# Output of a DFT surrogate (not calculations)

ML-r2SCAN meta-GGA run on Zr3Mn2Ni4 (P-1) finished: atomisation energy per atom including spin-orbit effects = 4.99 eV per atom
ML-r2SCAN meta-GGA run on ScZr9Al2 (P4/mmm) finished: atomisation energy per atom including spin-orbit effects = 5.32 eV per atom
ML-r2SCAN+rVV10 run on IBr (P21/c) finished: atomisation energy per atom including spin-orbit effects = 1.68 eV per atom
ML-r2SCAN meta-GGA run on HfAu14In (Amm2) finished: atomisation energy per atom including spin-orbit effects = 3.80 eV per atom